These notes report only estimates from a machine-learned model of what the named methods would give, not calculations or measurements. Some random noise has been added.

Note that the ML-HSE06 interstitial-to-cluster binding energy for the complex formed when O at an interstitial site joins a vacancy decorated with three Mg on adjacent substitutional sites in silicon (remark: all defects neutral) is 3.3 eV.
For Ag(001) on Al-ended Ti2AlN(0001) (211 MAX structure) with B at 0.45 monolayer coverage between them (remark: this method has passed no lab check, and failed one on pairs that react), the interfacial work of separation expected from ML-r2SCAN+rVV10 is 1.4 J/m².
Within the ML-HSE06 approximation, the neutral binding energy (referenced to the two isolated neutral defects, positive if pairing is favoured) for a vacant lattice site adjacent to substitutional Ti on the Ge site in Ge (Fd-3m) takes the value 2.2 eV.
For the Cd_Si substitutional defect directly beside Sr at a site normally held by Ge in SiGe, ordered as zinc blende (the real alloy is random), we find the ML-HSE06 pairing energy (isolated neutral defects minus neutral pair, positive if bound) to be 1.5 eV.
Going by ML-r2SCAN, the interface segregation energy (lowest-energy interface site minus semiconductor bulk site) for C on a host lattice site located at the SiGe(001)/Pd3P (relaxed from COD 1539070) boundary (remark: an idealized interface) should be -0.6 eV.
Property: pair binding energy (neutral charge states, negative if unbound); system: Al on the Sn sublattice in the first coordination shell of the Cl interstitial in rutile SnO2; ML-HSE06 value: 1.8 eV.
Evaluating the interfacial segregation energy (energy at the preferred interface site, taking the semiconductor interior as zero) for an interface between CoSi (FeSi type) and Ge(001) containing a single S interstitial (remark: an idealized interface) with ML-r2SCAN gives -2.3 eV.
ML-HSE06 puts the binding energy for substitutional Se on the O site with Co substituting for Be as its nearest neighbour in wurtzite BeO (remark: all defects neutral) at about 1.3 eV.
Estimated neutral complex binding energy for a defect pair in Ge (Fd-3m) with a single W atom replacing Ge next to a single Se atom replacing Ge (ML-HSE06): 2.18 eV.
For the relaxed work of adhesion for Al(111)/C49-type HfSi2(101) with a sheet density of 2.0e14 O atoms per cm² between film and substrate (remark: this method has passed no lab check, and failed one on pairs that react), the ML-r2SCAN+rVV10 value is about 1.89 J/m².
With the ML-HSE06 functional, the binding energy (separated minus paired, all defects neutral) for the 1NN complex of the Cu interstitial with one Ti atom in an interstitial position in germanium works out to about 0.97 eV.
